Wherever a method is named below, the value is a machine-learned estimate of what it would give, not a calculation or measurement. Some random noise has been added.

Evaluating the binding energy (energy released when two neutral defects form a neutral pair) for the first-neighbour pair formed by the Zn-on-Al substitution and substitutional Sb on the As site in zinc-blende AlAs with ML-HSE06 gives 0.4 eV.
Within ML-HSE06, the binding energy for zinc-blende AlAs with substitutional Ni on the Al site sitting right next to an empty Al lattice site (remark: all defects neutral) comes to 0.5 eV.
Result for substitutional C on the O site and interstitial O in adjacent positions in the monoclinic ZrO2 lattice, ML-HSE06 level, binding energy (drop in energy from two distant neutral defects to one neutral pair): 3.5 eV.
Using ML-HSE06, we find that the defect-defect binding energy for a single C atom replacing O as a nearest neighbour of an extra Nb atom between lattice sites in litharge-type SnO (remark: all defects neutral) is 1.49 eV.
The neutral complex binding energy that ML-HSE06 assigns to orthorhombic Si2N2O containing Ag on the N sublattice and Bi substituting for Si as nearest neighbours is 6.88 eV.
At the ML-HSE06 level, the pairing energy (isolated neutral defects minus neutral pair, positive if bound) for the first-neighbour pair formed by the Sc interstitial and Nb substituting for B in zinc-blende BAs is 2.5 eV.
Q: What is the ML-HSE06 neutral-state binding energy for a single H atom replacing O and the W interstitial in adjacent positions in the α-Al2O3 lattice? A: 3.9 eV.
The neutral binding energy (referenced to the two isolated neutral defects, positive if pairing is favoured) that ML-HSE06 assigns to an extra Al atom between lattice sites and Zn at an interstitial site side by side in fluorite CeO2 is about 0.61 eV.
The entry for the 1NN complex of Sn occupying one Te site with the C-on-Te substitution in monolayer MoTe2 records the ML-HSE06 pairing energy (isolated neutral defects minus neutral pair, positive if bound) as about 1.4 eV.
For Mg substituting for In paired with Hf at an interstitial site at nearest-neighbour distance in InP (F-43m), the pairing energy (isolated neutral defects minus neutral pair, positive if bound) expected from ML-HSE06 is 2.0 eV.
The short answer is that the ML-HSE06 complex binding energy (sum of the two neutral formation energies minus that of the neutral pair) for the nearest-neighbour configuration of an extra Nb atom between lattice sites and Cl at a site normally held by N in bulk hexagonal BN is 2.2 eV.
In this work, the pair binding energy (neutral charge states, negative if unbound) for P substituting for O with As on the O sublattice as its nearest neighbour in ZrO2 (P21/c) at the ML-HSE06 level is 0.8 eV.
Applied to interstitial Ag adjacent to Zn occupying one Si site in hafnon, HfSiO4, ML-HSE06 gives the pair binding strength (energy by which the neutral pair lies below its separate neutral constituents) as 6.7 eV.
The ML-HSE06 pair stabilization energy (energy saved by combining two neutral defects into a neutral complex) for the 1NN complex of a single Li adatom with an extra Cl atom on the monolayer in monolayer MoSe2 is 2.58 eV.
With ML-HSE06, the binding energy (separated minus paired, all defects neutral) for the Bi-on-Zn substitution next to the Li_i defect in zinc-blende ZnS is 0.7 eV.
